Surrogate-model predictions for materials that may not exist

[ML-r²SCAN with HSE06's shift] amorphous W0.46Zr0.35Ta0.19O2.56 (remark: a learned potential made the glass; this method failed a lab check): estimated Tauc gap = 4.20 eV
[ML-r²SCAN with HSE06's shift] amorphous silicon tantalum oxynitride (Ta/(Si+Ta) = 0.31, N/(N+O) = 0.47) (remark: a learned potential made the glass; this method failed a lab check): estimated Tauc gap = 3.60 eV
[ML-r²SCAN with HSE06's shift] amorphous Ti49La44Ni7 oxide (remark: a learned potential made the glass; this method failed a lab check): estimated Tauc gap = 4.40 eV
[ML-r²SCAN with HSE06's shift] amorphous Sc61Co39 oxide (remark: a learned potential made the glass; this method failed a lab check): estimated Tauc gap = 4.12 eV
[ML-r²SCAN with HSE06's shift] amorphous Na0.35Sb0.16S0.49 (remark: a learned potential made the glass; this method failed a lab check): estimated Tauc gap = 2.32 eV
[ML-r²SCAN with HSE06's shift] amorphous Ge₂₂.₈Y₆.₉Si₄.₈O₆₅.₅ (remark: a learned potential made the glass; this method failed a lab check): estimated Tauc gap = 4.85 eV
[ML-r²SCAN with HSE06's shift] amorphous Ge0.16Si0.21Te0.3Se0.33 (remark: a learned potential made the glass; this method failed a lab check): estimated Tauc gap = 1.18 eV
[ML-r²SCAN with HSE06's shift] amorphous Sn0.54Mg0.22Zn0.16In0.08O1.58 (remark: a learned potential made the glass; this method failed a lab check): estimated Tauc gap = 2.48 eV
[ML-r²SCAN with HSE06's shift] amorphous Ge0.18Sb0.08Te0.06Se0.68 (remark: a learned potential made the glass; this method failed a lab check): estimated Tauc gap = 1.52 eV
[ML-r²SCAN with HSE06's shift] amorphous tungsten zinc oxynitride (Zn/(W+Zn) = 0.3, N/(N+O) = 0.48) (remark: a learned potential made the glass; this method failed a lab check): estimated Tauc gap = 3.00 eV
[ML-r²SCAN with HSE06's shift] amorphous silicon barium boron yttrium oxynitride (Ba/(Si+Ba+B+Y) = 0.1, B/(Si+Ba+B+Y) = 0.08, Y/(Si+Ba+B+Y) = 0.05, N/(N+O) = 0.16) (remark: a learned potential made the glass; this method failed a lab check): estimated Tauc gap = 5.66 eV
[ML-r²SCAN with HSE06's shift] amorphous Ti0.37Zr0.36Si0.27O2 (remark: a learned potential made the glass; this method failed a lab check): estimated Tauc gap = 4.39 eV